crystal; functional; Φ_Bn [eV]
Cu(001)/α-silicon nitride-structured Si3N4(10−10) stack; ML-r2SCAN+rVV10 with HSE06 band edges; 4.03
Rh(111) on BaWO4(001) (scheelite structure); ML-r2SCAN+rVV10 with HSE06 band edges; 2.36
Bi(0001) on CuAlO2(01−12) (delafossite structure); ML-r2SCAN+rVV10 with HSE06 band edges; 1.66
Cu(111)/V2O5(001) stack; ML-r2SCAN+rVV10 with HSE06 band edges; 0.49
Ca(001)/MgCO3(10−14) stack; ML-r2SCAN+rVV10 with HSE06 band edges; 1.33
Sn(100)/MgF2(110) stack; ML-r2SCAN+rVV10 with HSE06 band edges; 2.65
Bi(0001)/YTaO4(010) stack; ML-r2SCAN+rVV10 with HSE06 band edges; 1.34
Ta(110)/CaWO4(001) stack; ML-r2SCAN+rVV10 with HSE06 band edges; 1.18
Rh(111) on Sc2O3(110) (bixbyite structure); ML-r2SCAN+rVV10 with HSE06 band edges; 2.66
Ru(0001)/ZnTiO3(10−14) stack; ML-r2SCAN+rVV10 with HSE06 band edges; 1.54
Sn(100)/Si2N2O(110) stack; ML-r2SCAN+rVV10 with HSE06 band edges; 4.21
Al(001)/Na2O(111) stack; ML-r2SCAN+rVV10 with HSE06 band edges; 2.53
TiN(001)/Ta2O5(111) stack; ML-r2SCAN+rVV10 with HSE06 band edges; 0.61
La(001)/CeO2(110) stack; ML-r2SCAN+rVV10 with HSE06 band edges; 0.59
Ni(001) on La2SiO5(100) (X1 oxyorthosilicate structure); ML-r2SCAN+rVV10 with HSE06 band edges; 2.67
Re(0001)/BaWO4(001) stack; ML-r2SCAN+rVV10 with HSE06 band edges; 1.95